ML estimates for real and hypothetical materials (not calculations)

With ML-HSE06 + SOC, we obtain for the AlAs0.75Sb0.25–In0.5625Al0.125Ga0.3125As0.5P0.5 heterointerface, strained to GaAs (001) (remark: this method failed a lab check) a conduction band offset of In0.5625Al0.125Ga0.3125As0.5P0.5 with respect to AlAs0.75Sb0.25 of -0.13 eV.
Calculations on Cs2W2O7 [Cmc21] with ML-DFT (r2SCAN) yield a total (electronic + ionic) dielectric constant of 23.1.
With ML-DFT (r2SCAN), we obtain for KH2S3 [P-1, no. 2] a r2SCAN high-frequency relative permittivity of 3.24.
Calculations on amorphous Al2O3-HfO2-Ga2O3 (molar ratio 31.6:52.9:15.4) with ML-r²SCAN+rVV10 (remark: a learned potential made the glass) yield an energy of formation of -3.17 eV atom⁻¹.
With ML-DFT (r2SCAN), we obtain for the amorphous ZrO2/ZrAu interface (remark: a learned potential made the glass; this method failed a lab check) a metal gate effective work function of 3.74 eV.
Calculations on NaAs(LiPO4)2 [P-1, no. 2] with ML-r²SCAN+U yield an estimated band gap of 4.99 eV.
With ML-DFT (r2SCAN), we obtain for SrSO4 [P21212, no. 18] a hole effective mass of 7.5 m_e.
Calculations on the Ca0.5Pb0.5SnO3–PbZrO3 heterointerface, strained to SrTiO3 (001) with an ML model of a dielectric-dependent hybrid + SOC (remark: this method failed a lab check) yield a valence band offset of Ca0.5Pb0.5SnO3 with respect to PbZrO3 of -0.03 eV.